Rough figures, taken from calculations and perturbed at random

formula, symmetry, system, theory, remark, result
anatase TiO2, -, complex of Mg at a Ti site and Nb substituting for Ti, approximate HSE06, the host may rearrange around Mg_Ti–Nb_Ti(+2); the host may rearrange around Mg_Ti–Nb_Ti(+1), location of ε(+2/+1) above the valence band edge 0.74 eV
zircon-type HfSiO4, -, Ti_Hf substitution beside Si replacing a Hf atom, approximate HSE06, Si_Hf–Ti_Hf(-4) may not be converged, location of ε(-3/-4) above the valence band edge 6.68 eV
zinc-blende ZnSe, F-43m, complex of the H interstitial and substitutional Cl on the Se site at nearest-neighbour separation, approximate HSE06, Cl_Se–H_i(+2) is lower with its parts further apart, position of the +2/0 level above the VBM 1.43 eV
4H-SiC, -, Cl_C-H_i pair, approximate HSE06, -, energy of the +2/+1 transition above the valence band top 2.46 eV
HfZrO4, Pc, "N in place of one O atom paired with Ta replacing a Hf atom, an ordered alloy", approximate HSE06, some electrons of N_O–Ta_Hf(-4) may be the host's own; some electrons of N_O–Ta_Hf(-5) may be the host's own; N_O–Ta_Hf(-5) may not be converged, -4/-5 thermodynamic level (from VBM) 5.58 eV
wurtzite GaN, -, C substituting for N paired with a F_N substitution, approximate HSE06, -, (+2/+1) level measured from the valence band maximum 0.37 eV
monoclinic ZrO2, -, Y substituting for Zr directly beside Ge on the Zr sublattice, approximate HSE06, -, transition level above valence band (0/-1) 1.06 eV
wurtzite ZnO, -, Ag_Zn substitution, approximate HSE06, -, "0/-1 level, VBM-referenced 1.25 eV"
B1 MgO, -, Li on Mg's site, approximate HSE06, -, location of ε(+1/0) above the valence band edge -0.07 eV
Si-I, -, nearest-neighbor pair of a Ni interstitial and a S atom occupying a Si site, approximate HSE06, -, thermodynamic +1/0 level above the valence band 0.33 eV
cubic Sc2O3, Ia-3, substitutional Al on the Sc site next to Zr occupying one Sc site, approximate HSE06, -, transition level above valence band (+1/0) 5.32 eV
zircon-type ZrSiO4, -, Y occupying one Zr site next to a single P atom replacing Si, approximate HSE06, -, 0/-2 ionization level above the VBM 6.37 eV
bixbyite In2O3, -, Mo on In's site next to Zn on In's site, approximate HSE06, at or just beyond a band edge in HSE06, transition level above valence band (+1/0) 3.04 eV
fluorite CaF2, -, nearest-neighbor pair of a F interstitial and interstitial F, approximate HSE06, -, location of ε(0/-1) above the valence band edge 2.49 eV
ferroelectric orthorhombic HfO2, -, C on O's site next to Sr on Hf's site, approximate HSE06, -, energy of the -1/-2 transition above the valence band top 3.31 eV
rutile GeO2, -, vacant O site adjacent to an empty O lattice site, approximate HSE06, -, location of ε(+2/+1) above the valence band edge 2.82 eV
β-Si3N4, -, P-on-Si substitution paired with the O_N substitutional defect at nearest-neighbour distance, approximate HSE06, -, ε(+2/0) above the valence band maximum 1.8 eV
β-Ga2O3, -, single Ti atom replacing Ga adjacent to one Be atom in place of a host Ga atom, approximate HSE06, the host may rearrange around Be_Ga–Ti_Ga(+2), ε(+2/+1) above the valence band maximum 0.55 eV
bulk 2H-MoS2, -, complex of Cl in place of one S atom and a V_S vacancy, approximate HSE06, Cl_S–v_S(+1) has its parts in two layers, ε(+1/0) − E_V 0.12 eV
rutile SnO2, -, nearest-neighbour configuration of Ga substituting for Sn and a vacant O site, approximate HSE06, at or just beyond a band edge in HSE06, thermodynamic +1/0 level above the valence band 3.13 eV
cuprite Cu2O, -, zinc atom occupying a copper site, approximate HSE06, -, +1/0 ionization level above the VBM 1.38 eV
rhombohedral LaAlO3, R-3c, Mg on Al's site next to Sr on La's site, approximate HSE06, the host may rearrange around Mg_Al–Sr_La(+1), transition level above valence band (+1/0) 0.12 eV
α-quartz SiO2, -, Hf_Si-Zr_Si complex, approximate HSE06, -, (+1/0) level measured from the valence band maximum 0.81 eV
α-Al2O3, -, interstitial H next to interstitial O, approximate HSE06, the host may rearrange around H_i–O_i(+3), (+3/+2) level measured from the valence band maximum -0.19 eV